Q: What does ML-r2SCAN+rVV10 with HSE06 band edges give for a F interstitial in SrAs2F12 [P-1] (defect formation energy minimized over growth conditions) (remark: further charges may be stable)?
A: The formation energy ΔE_f with the Fermi level at the center of the bandgap is 1.8 eV.

Q: What does ML-r2SCAN meta-GGA give for Ru2GeP [P21/c]?
A: The shear modulus μ is 104 GPa.

Q: What does ML-r2SCAN meta-GGA give for a dilute Ga solute in Zr [Im-3m]?
A: The dissolution energy from the elemental solute is -0.9 eV.

Q: What does ML-r2SCAN meta-GGA give for a (0001)-oriented surface of Mg2TiIr2 [P-3m1]?
A: The WF is 3.4 eV.

Task: estimate the ML-r2SCAN+rVV10 result for the (10-10) surface of HfRe2 [P63/mmc].
Answer: surface formation energy 3.3 J/m²

Task: estimate the ML-r2SCAN meta-GGA result for RhTe2 on GaSb(001).
Answer: interface energy E_int 0.5 J/m²

Q: What does ML-r2SCAN meta-GGA give for non-crystalline Si-La-Mg-O (cation ratio Si:La:Mg = 52:45:3) (remark: a learned potential made the glass)?
A: The form. energy is -3.3 eV per atom.

Task: estimate the ML model of a dielectric-dependent hybrid+SOC result for the junction between β-(AlxIn1−x)2O3 (x = 0.75) and β-AlGaO3 grown on β-Sc2O3(001) (remark: this method failed a lab check).
Answer: conduction band discontinuity ΔE_c (positive if higher in β-AlGaO3) 0.1 eV

Task: estimate the ML-r2SCAN+U result for Ba2PuNbO6 [C2/m].
Answer: shear modulus μ 52 GPa

Q: What does ML-r2SCAN meta-GGA give for strontium in silver at 600 K?
A: The free energy of solute segregation to grain boundaries is -0.9 eV.

Q: What does ML-r2SCAN meta-GGA give for amorphous Co57P17Nb26 (remark: a learned potential made the glass)?
A: The density is 8.3 g/cc.

Q: What does ML-HSE06 hybrid DFT give for CaCdZr2O6 [R3]?
A: The predicted bandgap is 5.4 eV.

Q: What does ML-r2SCAN+rVV10 give for non-crystalline silver-germanium-tellurium-sulfur (25 at.% Ag, 33 at.% Ge, 12 at.% Te and 30 at.% S) (remark: a learned potential made the glass)?
A: The energy of formation from the elements is -0.1 eV per atom.

Q: What does ML-r2SCAN+rVV10 give for a Pb(111) coating on BaWO4(101) (remark: this method failed a lab check)?
A: The work of interfacial separation per unit area is 0.3 J/m².

Task: estimate the ML-HSE06+SOC result for Ge0.875Sn0.125/In0.375Al0.5625Ga0.0625As on Si0.59Ge0.41(001) (remark: this method failed a lab check).
Answer: valence band discontinuity ΔE_v (positive if higher in Ge0.875Sn0.125) 1.0 eV

Task: estimate the ML-r2SCAN meta-GGA result for NaCs2ScAs2 [P-3m1].
Answer: effective mass (holes) 0.9 m_0

Task: estimate the ML-r2SCAN with HSE06 band edges result for Mg substituting for Y in Y3ScO6 [Cmc2_1] (remark: further charges may be stable).
Answer: (-/0) level relative to the valence band maximum 1.2 eV

Task: estimate the ML-r2SCAN+rVV10 with HSE06 band edges result for Fe(110) on BaO(001) (rock salt structure).
Answer: electron Schottky barrier 0.7 eV

Q: What does ML-r2SCAN+rVV10 with HSE06 band edges give for Se substituting for S in TeS2 [R-3m] (defect formation energy minimized over growth conditions) (remark: further charges may be stable)?
A: The formation energy ΔE_f with the Fermi level at the center of the bandgap is 0.1 eV.

Q: What does ML-r2SCAN with HSE06 band edges give for Ti2Ga3/6H-SiC(0001) (remark: this method failed a lab check)?
A: The electron Schottky barrier is 0.7 eV.

Q: What does ML-r2SCAN with HSE06 band edges give for Ni3Ge/6H-SiC(000-1) (remark: this method failed a lab check)?
A: The electron Schottky barrier is 0.9 eV.

Q: What does ML-r2SCAN+rVV10 give for the CuGaO2(01-12) [R-3m]/TiSi2(010) [Fddd] interface (remark: this method failed a lab check)?
A: The interface separation energy is 1.6 J/m².

Task: estimate the ML-r2SCAN+rVV10 result for amorphous Al34Zr25Ta23Nb18 oxide (remark: a learned potential made the glass).
Answer: energy of formation from the elements -3.2 eV per atom

Q: What does ML-HSE06, on the structure from HSEsol give for AgIn3As2Te2 [P-4m2]?
A: The ion-clamped dielectric constant from the HSE06 hybrid functional is 10.